Surrogate-model predictions

Calculations on a tantalum nitride (10-10) (P-6m2)/monoclinic molybdenum dioxide (10-1) stack with ML-estimated r2SCAN+rVV10 yield a work of separation of 1.5 J/m^2.

With ML-estimated r2SCAN+rVV10, we obtain for a lanthanum oxyorthosilicate (100)/KPrO2(10-14) stack a work of separation of 1.1 J/m^2.

With ML-estimated r2SCAN+rVV10, we obtain for a FeNi3(110)/diplatinum silicide (112) stack a work of separation of 3.6 J/m^2.

Calculations on a titanium trialuminide (001)/rubidium germanium iodide (110) stack with ML-estimated r2SCAN+rVV10 (remark: this method failed a lab check: work of separation) yield a work of separation of 1.2 J/m^2.

Calculations on a copper indium sulfide (101)/boron subarsenide (01-12) stack with ML-estimated r2SCAN+rVV10 yield a work of separation of 2.1 J/m^2.

With ML-estimated r2SCAN+rVV10, we obtain for a Ti2AlC(0001)/trichromium silicide (100) stack a work of separation of 4.8 J/m^2.

Calculations on CuPd(110) on top of orthorhombic perovskite-structured lanthanum indate (001) with ML-estimated r2SCAN+rVV10 (remark: this method failed a lab check: a work of adhesion's change between two substrates) yield a work of separation of 1.6 J/m^2.

Calculations on a V2B3(111)/samarium(0001) stack with ML-estimated r2SCAN+rVV10 yield a work of separation of 3.3 J/m^2.

Calculations on a TaRu(101)/cubic tantalum nitride (100) stack with ML-estimated r2SCAN+rVV10 yield a work of separation of 4.1 J/m^2.

With ML-estimated r2SCAN+rVV10, we obtain for Pm-3n Nb3Ge(100) on Cmcm Hf3AlN(021) a work of separation of 3.8 J/m^2.

Calculations on a KTbS2(0001)/silver copper sulfide (100) stack with ML-estimated r2SCAN+rVV10 yield a work of separation of 0.5 J/m^2.

With ML-estimated r2SCAN+rVV10, we obtain for a LuRh2(100)/4H silicon carbide (10-10) stack (remark: this method failed a lab check: work of separation) a work of separation of 3.4 J/m^2.

With ML-estimated r2SCAN+rVV10, we obtain for a Nb3B4(101)/iridium(100) stack a work of separation of 5.8 J/m^2.

With ML-estimated r2SCAN+rVV10, we obtain for a niobium diarsenide (20-1)/iron carbide (010) stack a work of separation of 3.4 J/m^2.

With ML-estimated r2SCAN+rVV10, we obtain for a platinum ditelluride (0001)/iron monostannide (0001) stack a work of separation of 1.3 J/m^2.

Calculations on a Nb4N5(100)/platinum(100) stack with ML-estimated r2SCAN+rVV10 yield a work of separation of 3.2 J/m^2.

With ML-estimated r2SCAN+rVV10, we obtain for P63/mmc Li3P(10-10) on Cmc21 Ag5SbS4(110) a work of separation of 0.6 J/m^2.

Calculations on P6/mmm LaGa2(10-11) on Pm-3m SrMg(110) with ML-estimated r2SCAN+rVV10 yield a work of separation of 1.5 J/m^2.

Calculations on a dicobalt silicide (100)/tellurium dioxide (100) stack with ML-estimated r2SCAN+rVV10 (remark: this method failed a lab check: work of separation) yield a work of separation of 1.8 J/m^2.

Calculations on P4132 Ta3Al2C(110) on I-42d CuInSe2(110) with ML-estimated r2SCAN+rVV10 (remark: this method failed a lab check: work of separation) yield a work of separation of 2.2 J/m^2.

With ML-estimated r2SCAN+rVV10, we obtain for a LaRu2(110)/Na3OCl(110) stack (remark: this method failed a lab check: work of separation) a work of separation of 1.1 J/m^2.

Calculations on a hexagonal niobium nitride (10-12)/calcium sulfide (100) stack with ML-estimated r2SCAN+rVV10 (remark: this method failed a lab check: work of separation) yield a work of separation of 1.8 J/m^2.

With ML-estimated r2SCAN+rVV10, we obtain for Fm-3m KCl(100) on R-3m Ba3Nb2O8(0001) a work of separation of 0.4 J/m^2.

With ML-estimated r2SCAN+rVV10, we obtain for a strontium disulfide (001)/tetraindium tritelluride (010) stack a work of separation of 0.6 J/m^2.

Calculations on a V3Sb(100)/Sc3InN(100) stack with ML-estimated r2SCAN+rVV10 yield a work of separation of 2.8 J/m^2.

With ML-estimated r2SCAN+rVV10, we obtain for P63/mmc Hf2S(10-12) on Fm-3m SrTe(100) (remark: this method failed a lab check: work of separation) a work of separation of 1.1 J/m^2.

With ML-estimated r2SCAN+rVV10, we obtain for an YGa2(0001)/copper(100) stack a work of separation of 2.5 J/m^2.

With ML-estimated r2SCAN+rVV10, we obtain for P63/mmc Zn(0001) on Fm-3m Rh(111) a work of separation of 4.1 J/m^2.

With ML-estimated r2SCAN+rVV10, we obtain for a lanthanum gallate (001)/cesium hydride (110) stack a work of separation of 0.7 J/m^2.

With ML-estimated r2SCAN+rVV10, we obtain for a PaIr3(110)/titanium disilicide (010) (Cmcm) stack a work of separation of 4.8 J/m^2.

With ML-estimated r2SCAN+rVV10, we obtain for I4/mmm TiAl3(001) on F-43m BeS(110) (remark: this method failed a lab check: work of separation) a work of separation of 1.2 J/m^2.

Calculations on I4/mmm ZrAl3(001) on C2/m Ni3Sn4(100) with ML-estimated r2SCAN+rVV10 yield a work of separation of 3.2 J/m^2.